Compound  Symmetry  Functional  Solar absorptance of an opaque sample [%]
FeCuNiB2Mo3  P2/m  ML-r²SCAN  39
intermetallic Y₂BaPd₉  P4/mmm, no. 123  ML-r²SCAN  52
intermetallic Ca₃NiZn  C2/m, no. 12  ML-r²SCAN  34
La₃Ru₅Sc₆Sr₆Ta₃  Fmm2, no. 42  ML-r²SCAN  46
Ta3W4In  P4/mmm  ML-r²SCAN  40
InMg6Rh  P-1  ML-r²SCAN  29
intermetallic Y₆Nb₈V₁₅Mo₄  P4₂mc, no. 105  ML-r²SCAN  38
intermetallic ScTiNiCu  F4̄3m, no. 216  ML-r²SCAN  43
Bi₂WC₂ (bismuth tungsten carbide)  Pm, no. 6  ML-r²SCAN  47
Gd₃PdRh₆S₂ (gadolinium palladium rhodium sulfide)  P4̄2m, no. 111  ML-r²SCAN  42
La3MnIn2  P-3m1  ML-r²SCAN  42
Pd5AuP  P4/mmm  ML-r²SCAN  38
intermetallic Sc₃ZnIn₂  Cmmm, no. 65  ML-r²SCAN  45
intermetallic LaZn₆Al₄  P6̄m2, no. 187  ML-r²SCAN  26
Y₄InN₃ (yttrium indium nitride)  I4/mmm, no. 139  ML-r2SCAN+rVV10  58
CuPd₂PtO₆ (copper palladium platinum oxide)  Cmmm, no. 65  ML-r²SCAN  59
intermetallic Y₃AgGa₅  P6̄2m, no. 189  ML-r²SCAN  44
Ag₅SeSr  P4/mmm, no. 123  ML-r²SCAN  48
Ag₅Au₅Mg₈SrZn₄  I4/mmm, no. 139  ML-r²SCAN  19
Al₂AuSi₄Y  P6̄m2, no. 187  ML-r²SCAN  45
Cu₁₄Ga₄Ge₃Sr₃Zn₃  Cmcm, no. 63  ML-r²SCAN  35
intermetallic ZrCuZnRh  Pmmm, no. 47  ML-r²SCAN  44
Ca₈Al₂B (calcium aluminum boride)  C2/m, no. 12  ML-r²SCAN  44
As₂GePa₂Te₂Zn₃  Pm, no. 6  ML-r²SCAN  59
intermetallic ScAu₄Sn₈  I4/mmm, no. 139  ML-r²SCAN  27
AgAs₆Ca₃Ge₇Pt₆  R3̄m, no. 166  ML-r²SCAN  50
BaAg2Ga2  P4/mnc  ML-r²SCAN  32
intermetallic Y₃AuIn₂  P4/mmm, no. 123  ML-r²SCAN  43
intermetallic ScMg₈Pt₆  R3̄, no. 148  ML-r²SCAN  37
intermetallic Hf₂ZnMo  P6₃/mmc, no. 194  ML-r²SCAN  43
intermetallic AcPd₄Bi₂  P4₂/mnm, no. 136  ML-r²SCAN  43
LaAu2Al3  Cmcm  ML-r²SCAN  41